- Lu6MoO12 (lutetium molybdenum oxide) (#148), Lu–Mo antisite pair, charge: 0: ML-DFT (r2SCAN) energy to exchange two nearby atoms 1.53 eV
- SmGdRuO5 (samarium gadolinium ruthenium oxide) (#8), Gd–Ru antisite pair, charge: 0: ML-DFT (r2SCAN) energy to exchange two nearby atoms 2.78 eV
- Cd3BeS4 (cadmium beryllium sulfide) (#121), Be–Cd antisite pair, charge: 0: ML-r2SCAN+rVV10 energy to exchange two nearby atoms 0.38 eV
- C3H10CuO8 (P-1), H and C on each other's sites, charge: 0: ML-DFT (r2SCAN) energy to exchange two nearby atoms 1.23 eV
- CaHfO (calcium hafnium oxide) (#129), Hf–Ca antisite pair, charge: 0: ML-DFT (r2SCAN) energy to exchange two nearby atoms 2.67 eV
- Th3Fe2Si3 (thorium iron silicide) (#63), Fe–Si antisite pair, charge: 0: ML-DFT (r2SCAN) energy to exchange two nearby atoms 1.52 eV
- ZnSe (zinc selenide) (#186), Se–Zn antisite pair, charge: 0: ML-r2SCAN+rVV10 energy to exchange two nearby atoms 5.98 eV
- ordered Sn0.875Ge0.125S2 (#71), Ge–Sn antisite pair, charge: 0: ML-DFT (r2SCAN) energy to exchange two nearby atoms 0.06 eV
- CaMg(SO4)2 (#148), Mg–Ca antisite pair, charge: 0: ML-DFT (r2SCAN) energy to exchange two nearby atoms 1.46 eV
- Y-Cu-Rh compound Y3CuRh8 (#160), Cu–Y antisite pair, charge: 0: ML-DFT (r2SCAN) energy to exchange two nearby atoms 1.06 eV
- SrIn12Ag7Rh4 (P2), Rh and Ag on each other's sites, charge: 0: ML-DFT (r2SCAN) energy to exchange two nearby atoms 0.16 eV
- Nb-Ag compound NbAg2 (#191), Ag–Nb antisite pair, charge: 0: ML-DFT (r2SCAN) energy to exchange two nearby atoms 1.59 eV
- Sc-Ti-Ga compound Sc3TiGa4 (#51), Ga–Ti antisite pair, charge: 0: ML-DFT (r2SCAN) energy to exchange two nearby atoms 0.90 eV
- CdIrO3 (Cmcm), Cd and Ir on each other's sites, charge: 0: ML-DFT (r2SCAN) energy to exchange two nearby atoms 2.98 eV
- MgCoF4 (magnesium cobalt fluoride) (#15), Co–Mg antisite pair, charge: 0: ML-r2SCAN+U energy to exchange two nearby atoms 0.16 eV
- 1:2 ordered perovskite Ba3MgNb2O9, Mg–Nb antisite pair, charge: 0: ML-DFT (r2SCAN) energy to exchange two nearby atoms 1.35 eV
- ScB2 (P6/mmm), B and Sc on each other's sites, charge: 0: ML-DFT (r2SCAN) energy to exchange two nearby atoms 11.46 eV
- Ti2GaN MAX phase, Ga–Ti antisite pair, charge: 0: ML-DFT (r2SCAN) energy to exchange two nearby atoms 4.03 eV
- Fe8Ga2Si (iron gallium silicide) (#12), Ga–Fe antisite pair, charge: 0: ML-DFT (r2SCAN) energy to exchange two nearby atoms 0.10 eV
- Mg2TiO4 (magnesium titanium oxide) (#1), Ti–Mg antisite pair, charge: 0: ML-DFT (r2SCAN) energy to exchange two nearby atoms 0.43 eV
- ordered AlAs0.75P0.25 (#215), As–Al antisite pair, charge: 0: ML-DFT (r2SCAN) energy to exchange two nearby atoms 3.33 eV
- Ru7PbO16 (ruthenium lead oxide) (#71), Pb–Ru antisite pair, charge: 0: ML-DFT (r2SCAN) energy to exchange two nearby atoms 2.75 eV
- Tb3Fe7W2O18 (R3), W and Fe on each other's sites, charge: 0: ML-r2SCAN+U energy to exchange two nearby atoms 1.00 eV
- VCrGe2 (vanadium chromium germanide) (#62), Ge–V antisite pair, charge: 0: ML-DFT (r2SCAN) energy to exchange two nearby atoms 2.46 eV